# Machine-learning estimates for possibly hypothetical materials

Al(111) on La2SiO5(100) (X1 oxyorthosilicate structure) by ML-r2SCAN+rVV10 (remark: this method failed a lab check) -> reversible work per unit area to separate the interface into two free surfaces 1.0 J/m2
Li (110)/zircon-structured YVO$_4$ (110) interface by ML-r2SCAN+rVV10 (remark: this method failed a lab check) -> reversible work per unit area to separate the interface into two free surfaces 1.4 J/m2
Rh(001) on ZnTiO3(10−14) (ilmenite structure) by ML-r2SCAN+rVV10 (remark: this method failed a lab check) -> reversible work per unit area to separate the interface into two free surfaces 1.6 J/m2
Ta (110)/trigonal boria-structured B$_2$O$_3$ (01−11) interface by ML-r2SCAN+rVV10 (remark: this method failed a lab check) -> reversible work per unit area to separate the interface into two free surfaces 0.9 J/m2
Pt(001) on Ti2N(111) (anti-rutile structure) by ML-r2SCAN+rVV10 (remark: this method failed a lab check) -> reversible work per unit area to separate the interface into two free surfaces 4.7 J/m2
RuAl (110)/CuAl2-structured Ni$_2$B (112) interface by ML-r2SCAN+rVV10 (remark: this method failed a lab check) -> reversible work per unit area to separate the interface into two free surfaces 4.3 J/m2
Ba (110)/bixbyite-structured Sc$_2$O$_3$ (110) interface by ML-r2SCAN+rVV10 (remark: this method failed a lab check) -> reversible work per unit area to separate the interface into two free surfaces 0.9 J/m2
Sr(111) on RuO2(100) (rutile structure) by ML-r2SCAN+rVV10 (remark: this method failed a lab check) -> reversible work per unit area to separate the interface into two free surfaces 3.6 J/m2
Rh (111)/tungsten carbide-structured MoC (10−10) interface by ML-r2SCAN+rVV10 (remark: this method failed a lab check) -> reversible work per unit area to separate the interface into two free surfaces 5.2 J/m2
Ru(0001) on PdCoO2(01−11) (delafossite structure) by ML-r2SCAN+rVV10 (remark: this method failed a lab check) -> reversible work per unit area to separate the interface into two free surfaces 2.9 J/m2
La(111) on CaWO4(001) (scheelite structure) by ML-r2SCAN+rVV10 (remark: this method failed a lab check) -> reversible work per unit area to separate the interface into two free surfaces 1.5 J/m2
Sc (0001)/rock salt-structured MgO (110) interface by ML-r2SCAN+rVV10 (remark: this method failed a lab check) -> reversible work per unit area to separate the interface into two free surfaces 2.5 J/m2